Output of a DFT surrogate for possibly hypothetical materials:

Calculations on the (010) surface plane of hafnia (HfO2) [#5] with ML-r²SCAN+rVV10 yield an ionization potential of 7.56 eV.